Machine-learning estimates, not calculations

ML-estimated r2SCAN+rVV10 gives Ca₃SnO(110) on a CuInS₂(101) substrate a separation work of 1.7 J m⁻².
ML-estimated r2SCAN+rVV10 predicts that BeS(100) on a BaSe(100) substrate has a separation work of 1.4 J m⁻².
ML-estimated r2SCAN+rVV10 predicts that Si-ended 312 MAX-structured Ti₃SiC₂(0001) covered by Nb(110) (remark: this method has passed no lab check, and failed one on pairs that react) has an ideal work of separation (W_sep) of 4.7 J m⁻².
ML-estimated r2SCAN+rVV10 predicts that VN(100) on a TaB₂(101̄1) substrate has a separation work of 1.8 J m⁻².
ML-estimated r2SCAN+rVV10 gives I4/mmm TiAl3(101) on Pbam Y4C5(010) a separation work of 2.7 J m⁻².
ML-estimated r2SCAN+rVV10 predicts that Sb(011̄5) on a Fe(110) substrate has a separation work of 2.3 J m⁻².
ML-estimated r2SCAN+rVV10 predicts that NbO(100) on a BaNbO₃(100) substrate has a separation work of 4.4 J m⁻².
ML-estimated r2SCAN+rVV10 gives ZrGe₂(021) on a GdGaO₃(100) substrate (remark: this method failed a lab check: work of separation) a separation work of 0.8 J m⁻².
ML-estimated r2SCAN+rVV10 predicts that BaAl₂O₄(0001) on a CaGa₄O₇(201̄) substrate has a separation work of 1.9 J m⁻².
ML-estimated r2SCAN+rVV10 gives Pnma GeSe(001) on R-3m NaTmS2(10-14) a separation work of 0.3 J m⁻².
ML-estimated r2SCAN+rVV10 predicts that P-3m1 Mg3Sb2(0001) on I-42d MgSiAs2(100) has a separation work of 1.1 J m⁻².
ML-estimated r2SCAN+rVV10 predicts that PbSe(111) on a Cs₂PtCl₆(111) substrate has a separation work of 0.2 J m⁻².
ML-estimated r2SCAN+rVV10 gives P63/mmc YSF(0001) on I4/mcm TlInSe2(100) a separation work of 0.4 J m⁻².
ML-estimated r2SCAN+rVV10 predicts that Cu₃TaSe₄(110) on a KBr(100) substrate has a separation work of 0.4 J m⁻².
ML-estimated r2SCAN+rVV10 gives AlP(111)B on a Li₂Te(111) substrate a separation work of 0.5 J m⁻².
ML-estimated r2SCAN+rVV10 predicts that KMnF₃(111) on a CaMg₂As₂(0001) substrate has a separation work of 1 J m⁻².
ML-estimated r2SCAN+rVV10 predicts that scheelite-structured CaWO₄(001) covered by Pt(111) (remark: this method failed a lab check: a work of adhesion's change between two substrates) has an ideal work of separation (W_sep) of 0.6 J m⁻².
ML-estimated r2SCAN+rVV10 gives Hf₃AlN(001) on a CoAl(110) substrate a separation work of 3.5 J m⁻².
ML-estimated r2SCAN+rVV10 predicts that Ti₂AlN(101̄0) on a ScAs(100) substrate has a separation work of 1.2 J m⁻².
ML-estimated r2SCAN+rVV10 gives ZrN(100) on a SnO₂(100) substrate (remark: this method failed a lab check: work of separation) a separation work of 2.5 J m⁻².
ML-estimated r2SCAN+rVV10 gives Pnma Pd3B(001) on P63/mmc Tb(0001) a separation work of 3.7 J m⁻².
ML-estimated r2SCAN+rVV10 predicts that Pm-3m PdCu3(100) on Pnma PdGe(011) has a separation work of 2.7 J m⁻².
ML-estimated r2SCAN+rVV10 gives ZrB₂(0001) on a PtGeSe(010) substrate (remark: this method failed a lab check: work of separation) a separation work of 3.1 J m⁻².
ML-estimated r2SCAN+rVV10 gives LaN(100) on a trigonal GeO₂(011̄1) substrate a separation work of 2.1 J m⁻².
ML-estimated r2SCAN+rVV10 predicts that P-3m1 Ta2C(01-11) on Fm-3m Pt(111) has a separation work of 4.8 J m⁻².
ML-estimated r2SCAN+rVV10 predicts that Os(101̄0) on an In(101) substrate has a separation work of 3.1 J m⁻².
ML-estimated r2SCAN+rVV10 gives Pt₆Si₅(001) on an Y₂C(0001) substrate a separation work of 4 J m⁻².
ML-estimated r2SCAN+rVV10 predicts that Ag(100) on a V₂C(010) substrate has a separation work of 2.5 J m⁻².
ML-estimated r2SCAN+rVV10 gives AlTi₄N₃(0001) on a PdSb₂(111) substrate a separation work of 3.4 J m⁻².
ML-estimated r2SCAN+rVV10 gives LaSn₃(100) on a Ti(0001) substrate a separation work of 3 J m⁻².
ML-estimated r2SCAN+rVV10 gives Ag(111) on an Y₃TaO₇(110) substrate (remark: this method failed a lab check: work of separation) a separation work of 0.9 J m⁻².
ML-estimated r2SCAN+rVV10 predicts that Fd-3m YNi2(100) on Fm-3m Rb2PtCl6(111) (remark: this method failed a lab check: work of separation) has a separation work of 2 J m⁻².